crystal & symmetry & system & theory & result \\
\hline
Al$_2$GaSiNi$_4$ & P-6m2 & (0001)-oriented surface & ML-r²SCAN & energy of fluorine adsorption with the regularized-restored SCAN (r²SCAN) functional -1.74 eV \\
Fe$_2$Mo$_6$Ir$_4$C$_9$ & C2/m & (31-1)-oriented surface & ML-RPBE & H adsorption energy (RPBE) -0.50 eV \\
LaYTiFe & Pm-3m & (100)-oriented surface & an ML model of the study of adsorption in HSE06 (starting from r2SCAN's structures) & HSE06 adsorption energy of OH -2.20 eV \\
AgCa2GaS4 & I-42m & (102) surface & an ML model of the study of adsorption in HSE06+D4 (starting from r2SCAN's structures) & HSE06-D4 adsorption energy of CO -0.53 eV \\
Co5PdSe8 & F-43m & (100) surface & an ML model of the study of adsorption in HSE06+D4 (starting from r2SCAN's structures) & HSE06-D4 E$_{ad}$ of H -0.12 eV \\
Zr$_2$Ni$_9$Sn$_3$Sb & P4/mbm & (100)-oriented surface & an ML model of the study of adsorption in HSE06+D4 (starting from r2SCAN's structures) & HSE06-D4 E$_{ad}$ of S -2.65 eV \\
Cr2AlC & P63/mmc & (10-10) surface & an ML model of the study of adsorption in HSE06+D4 (starting from r2SCAN's structures) & HSE06-D4 adsorption energy of OH -1.07 eV \\
Zr$_5$MnSb$_2$ & I4/mcm & (100)-oriented surface & ML-RPBE & C adsorption energy (RPBE) 1.41 eV \\
LiMg$_6$Al$_2$InS$_{10}$ & P2$_1$/c & (010)-oriented surface & an ML model of the study of adsorption in HSE06 (starting from r2SCAN+rVV10's structures) & HSE06 adsorption energy of CO -0.35 eV \\
CuTi2S4 & I41/amd & (001) surface & an ML model of the study of adsorption in HSE06 (starting from r2SCAN+rVV10's structures) & HSE06 adsorption energy of NH$_3$ -0.91 eV \\
Mg$_4$Rh$_3$Zn & I4/mmm & (112)-oriented surface & ML-RPBE & O adsorption energy (RPBE) -0.73 eV \\
Sc2ZnB6(01-11) surface & No. 166 & - & ML-RPBE & O adsorption energy (RPBE) -2.03 eV \\
KNRh4As4 & Cmmm & (010) surface & ML-r²SCAN & energy of carbon adsorption with the regularized-restored SCAN (r²SCAN) functional 4.04 eV \\
BiTeS$_4$ & P2/m & (100)-oriented surface & an ML model of the study of adsorption in HSE06 (starting from r2SCAN's structures) & DFT-HSE06 adsorption energy of atomic nitrogen 1.84 eV \\
TiAuP & P3m1 & (10-12) surface & ML-RPBE & *OH adsorption energy ΔE from RPBE -0.82 eV \\
Gd$_2$Sc$_2$SnBiSe & C2/m & (100)-oriented surface & ML-RPBE & *NH$_2$ adsorption energy ΔE from RPBE -1.17 eV \\